# A fitted model's guesses for real and hypothetical materials (not simulated directly)

Calculations on ZnLiBSe3 (No. 9) with ML-r2SCAN yield an optical dielectric constant calculated with r2SCAN of 5.66.